Estimated by a model fitted to DFT

## Ti₃AlC(111)/CsCuO(010) interface
ML-r2SCAN+rVV10 results
remark: this method failed a lab check: work of separation
work of separation: 0.76 J/m²

## Ti₃Al(0001)/AlTi₄N₃(0001) interface
ML-r2SCAN+rVV10 results
work of separation: 4.88 J/m²